Surrogate-model predictions

Within ML-estimated HSE, an interstitial H atom next to a vanadium substitutional in c-Si (remark: shallow levels aren't counted) is found to have a (+/0) thermodynamic transition level above the valence band edge of 0.09 eV.

A nearest-neighbor pair of a Cu_i interstitial and Sb at a Ge site in rutile GeO2 (P42/mnm) was studied in ML-estimated HSE06 (remark: shallow levels aren't counted), where its +1/0 charge-state transition energy above the VBM equals 3.63 eV.

The Cl_i defect paired with one K atom in an interstitial position at nearest-neighbour distance in 4H-SiC (P63mc) was studied in ML-estimated HSE06 (remark: shallow levels aren't counted), where its position of the +2/0 level above the VBM equals 1.94 eV.

Within ML-predicted HSE06, the first-neighbour pair formed by the Be_i defect and Ti substituting for O in anatase TiO2 (remark: shallow levels aren't counted) is found to have a transition level for +2/+1 relative to the VBM of 3.4 eV.

As on the Zn sublattice and substitutional Lu on the Zn site side by side in InGaZnO4 (P2/m) (an ordered alloy) was studied in estimated HSE06 (remark: shallow levels aren't counted), where its thermodynamic +2/+1 level above the valence band equals 2.97 eV.

Ba at a site normally held by Zr adjacent to the Na_Zr substitutional defect in monoclinic ZrO2 was studied in ML-predicted HSE06 (remark: shallow levels aren't counted), where its transition level for +1/0 relative to the VBM equals 0.71 eV.

Within ML-estimated HSE06, substitutional Cu on the Hf sublattice paired with S substituting for O in monoclinic HfO2 (P21/c) (remark: shallow levels aren't counted) is found to have a +5/+3 ionization level above the VBM of 1.07 eV.

An aluminum atom occupying a zinc site paired with titanium substituting for zinc in zinc-blende ZnTe was studied in estimated HSE06 (remark: shallow levels aren't counted), where its location of ε(+3/+2) above the valence band edge equals 0.12 eV.

Within ML-HSE06, the As_O-Sr_Zr pair in Hf0.5Zr0.5O2 in hafnia's polar orthorhombic form, with Hf and Zr in alternate (001) planes (remark: shallow levels aren't counted) is found to have a transition level above valence band (+1/-1) of 2.57 eV.

Within surrogate HSE06, Ti on Be's site next to interstitial Ni in wurtzite BeO (remark: shallow levels aren't counted) is found to have a ε(+4/+3) referenced to the valence band edge of 1.69 eV.

Within surrogate HSE06, a complex of Al substituting for Mo and O in place of one S atom in bulk 2H-MoS2 (remark: shallow levels aren't counted) is found to have a transition level above valence band (-2/-3) of 1.07 eV.

Ta at a site normally held by Al directly beside one Zn atom in place of a host Al atom in alpha-Al2O3 (R-3c) was studied in surrogate HSE06 (remark: shallow levels aren't counted), where its thermodynamic charge transition level (-2/-3) from the valence band equals 7.83 eV.

Within ML-hybrid DFT (HSE06), Na replacing Ca next to interstitial vanadium in calcium fluoride (No. 225) (remark: shallow levels aren't counted) is found to have a transition level above valence band (-1/-2) of 9.19 eV.

Within ML-HSE06, a nearest-neighbor pair of a Cr_i interstitial and substitutional Al on the La sublattice in hexagonal La2O3 (P-3m1) (remark: shallow levels aren't counted) is found to have a transition level above valence band (+6/+4) of 0.57 eV.

Within surrogate HSE, a complex of a substitutional Pd impurity at the Ge site and a substitutional vanadium impurity at the Si site in zinc-blende SiGe (No. 216) (modeled as an ordered alloy) (remark: shallow levels aren't counted) is found to have a trap level Et − Ev (0/−) of 0.45 eV.

The nearest-neighbour configuration of substitutional P on the B site and substitutional Ge on the B site in bulk hexagonal BN was studied in ML-estimated HSE06 (remark: shallow levels aren't counted), where its (+1/0) level measured from the valence band maximum equals 3.75 eV.

Within surrogate HSE06, the Cr_i-H_i pair in wurtzite AlN (remark: shallow levels aren't counted) is found to have a +2/+1 charge-state transition energy above the VBM of 2.02 eV.

Within ML-predicted HSE06, C at a N site paired with Ta substituting for Si in β-Si3N4 (P63/m) (remark: shallow levels aren't counted) is found to have a +2/+1 ionization level above the VBM of 0.44 eV.

Within ML-HSE06, Bi on C's site next to Cd on C's site in diamond (remark: shallow levels aren't counted) is found to have a ε(+1/0) referenced to the valence band edge of 2.25 eV.

Within ML-predicted HSE06, Ca on Cd's site next to F on Te's site in zinc-blende CdTe (F-43m) (remark: shallow levels aren't counted) is found to have an energy of the +1/-1 transition above the valence band top of 1.43 eV.

Within surrogate HSE06, lithium at a zinc site beside iodine substituting for oxygen in wurtzite ZnO (remark: shallow levels aren't counted) is found to have a +2/+1 level, VBM-referenced of 0.44 eV.

Within surrogate HSE06, a single Cd atom replacing Hf next to substitutional Na on the Hf site in zircon-type HfSiO4 (remark: shallow levels aren't counted) is found to have a 0/-1 ionization level above the VBM of 0.75 eV.

The 1NN complex of substitutional F on the O site with the Ge_Cu substitutional defect in cuprite Cu2O was studied in ML-estimated HSE06 (remark: shallow levels aren't counted), where its transition level above valence band (+1/0) equals 0.18 eV.

The Ag-on-Ga substitution next to an interstitial C atom in β-Ga2O3 was studied in ML-predicted HSE06 (remark: shallow levels aren't counted), where its transition level above valence band (0/-1) equals 3.46 eV.

Within ML-estimated HSE06, Si on N's site next to Te on N's site in wurtzite GaN (remark: shallow levels aren't counted) is found to have a +2/+1 level relative to the VBM of 1.05 eV.

Within ML-HSE06, N on S's site next to Ti on W's site in bulk 2H-WS2 (remark: shallow levels aren't counted) is found to have a transition level above valence band (-1/-2) of 0.9 eV.

As substituting for Si in the first coordination shell of the N vacancy in Si2N2O (Cmc21) was studied in ML-estimated HSE06 (remark: shallow levels aren't counted), where its +2/+1 charge-state transition energy above the VBM equals 1.6 eV.

Within surrogate HSE06, the first-neighbour pair formed by Zn on the Si sublattice and C occupying one Si site in α-quartz SiO2 (remark: shallow levels aren't counted) is found to have a ε(0/-1) referenced to the valence band edge of 1.94 eV.

Within surrogate HSE06, F occupying one O site and a single Nb atom replacing Mg on neighbouring sites in rock-salt MgO (remark: shallow levels aren't counted) is found to have a position of the +1/0 level above the VBM of 6.13 eV.

Within ML-estimated HSE06, Sr on the Ce sublattice next to the Zn_Ce substitutional defect in fluorite CeO2 (remark: shallow levels aren't counted) is found to have a transition level for -3/-4 relative to the VBM of 1.52 eV.

The 1NN complex of a single Ga interstitial with Mn occupying one Ga site in zinc-blende GaAs (F-43m) was studied in ML-predicted HSE06 (remark: shallow levels aren't counted), where its transition level above valence band (+2/+1) equals 0.81 eV.

Within ML-estimated HSE06, I on the P sublattice directly beside a vacancy on the Ga sublattice in zinc-blende GaP (remark: shallow levels aren't counted) is found to have an energy of the +1/0 transition above the valence band top of 0.26 eV.